Estimated by a model fitted to DFT

According to estimated HSE, Br on O's site next to Fe on Al's site in α-Al2O3 (space group R-3c) has a pair binding energy (Br_O• + Fe_Al•• ⇌ (Br_O–Fe_Al)•••, isolated defects minus complex) of -0.44 eV.
According to surrogate HSE, the Cᵢ–S_O pair in alpha-quartz SiO₂ has a pair binding energy (S_O× + Cᵢ• ⇌ (S_O–Cᵢ)•, isolated defects minus complex) of 0.82 eV.
At the ML-HSE level, Sc on Hf's site next to interstitial Cr in monoclinic HfO2 (space group P21/c) (remark: shallow levels aren't counted) shows a (0/-1) charge transition level above the VBM of 4.06 eV.
According to ML-estimated HSE, the Na_C–Au_C pair in 4H-SiC has a pair binding energy (Au_C• + Na_C• ⇌ (Au_C–Na_C)••, isolated defects minus complex) of 1.8 eV.
According to surrogate HSE, Pd migration by the interstitial mechanism in WS2 (space group P63/mmc) (bulk 2H, charge +2) has a migration barrier of 1.3 eV.
According to surrogate HSE, the S_P–Ga_P pair in zinc-blende InP has a pair binding energy (Fermi energy at the valence band edge, isolated defects minus complex) of -0.28 eV.
According to ML-estimated HSE, the Clᵢ–Cl_S pair in zinc-blende ZnS has a pair binding energy (Cl_S• + Clᵢ′ ⇌ (Cl_S–Clᵢ)×, isolated defects minus complex) of 0.84 eV.
According to ML-estimated HSE, Mg on Ga's site next to Se on O's site in β-Ga2O3 (space group C2/m) (remark: shallow levels aren't counted) has a (+3/+1) charge transition level above the VBM of 1.23 eV.
According to ML-predicted HSE, Al on In's site next to Fe on In's site in bixbyite In2O3 (space group Ia-3) (remark: shallow levels aren't counted) has a (+2/+1) charge transition level above the VBM of 0.27 eV.
At the ML-r²SCAN level, nitrogen interstitial migration in rhombohedral YOF (1- charge state) shows a migration barrier of 1.49 eV.
According to ML-predicted HSE, the Te_N–C_N pair in wurtzite AlN (space group P6₃mc) (remark: shallow levels aren't counted) has a (+2/+1) charge transition level above the VBM of 1.16 eV.
According to estimated HSE, the Na_Cu–F_O pair in Cu₂O (space group Pn3̄m) has a pair binding energy (F_O′ + Na_Cu× ⇌ (F_O–Na_Cu)′, isolated defects minus complex) of 0.42 eV.
At the ML-predicted HSE level, the Mnᵢ–F_N pair in wurtzite GaN (space group P6₃mc) (remark: shallow levels aren't counted) shows a (+4/+3) charge transition level above the VBM of 0.75 eV.
At the surrogate HSE level, the Sr_Hf–Na_Hf pair in ordered Hf₀.₅Zr₀.₅O₂ (space group Pc) (ordered alloy) shows a pair binding energy (Fermi energy at the conduction band edge, isolated defects minus complex) of -0.81 eV.
At the ML-estimated HSE level, In on Si's site next to interstitial O in β-Si3N4 (space group P63/m) shows a pair binding energy (In_Si′ + Oᵢ′′ ⇌ (In_Si–Oᵢ)′′′, isolated defects minus complex) of -0.78 eV.
According to surrogate HSE, the V_B–Sr_B pair in hexagonal BN has a pair binding energy (Sr_B× + V_B′ ⇌ (Sr_B–V_B)′, isolated defects minus complex) of 4.38 eV.